compound & space group & system & functional & remark & result \\
\hline
U$_{2}$CeLi$_{3}$Se$_{6}$ & #12 & (1 0 0) face, from the bulk band edges & ML-HSE06 hybrid DFT & - & ionization potential 3.91 eV \\
amorphous Co$_{0.48}$Si$_{0.1}$B$_{0.42}$ & - & - & ML-r2SCAN meta-GGA & a learned potential made the glass & formation energy per atom -0.08 eV atom⁻¹ \\
FePd3 & I4/mmm & neutral Pd vacancy, Pd-rich & ML-r2SCAN meta-GGA & - & formation energy E$_{f}$ 1.43 eV \\
PbReAl$_{3}$O$_{10}$ & #166 & - & ML-r2SCAN meta-GGA & - & average linear thermal expansion coefficient at 300 K 5.9 ppm/K \\
interface of GaAs$_{0.125}$P$_{0.625}$Sb$_{0.25}$ with Mg$_{0.25}$Zn$_{0.75}$Se on a (001) GaAs substrate & - & - & ML-HSE06 + spin-orbit coupling & this method failed a lab check & conduction-band offset (Zn$_{0.75}$Mg$_{0.25}$Se minus GaAs$_{0.125}$P$_{0.625}$Sb$_{0.25}$) -0.20 eV \\
NiMoP$_{8}$ & #163 & (0001) face & ML-RPBE & - & adsorption energy of atomic oxygen at the GGA-RPBE level 0.11 eV \\
Ni$_{2}$Se$_{3}$ & #163 & - & ML-r²SCAN+rVV10 & - & G 39.6 GPa \\
amorphous Ta$_{0.62}$Mg$_{0.3}$Zn$_{0.08}$O$_{1.93}$ & - & - & ML-r2SCAN meta-GGA & a learned potential made the glass & ε(0) 16.4 \\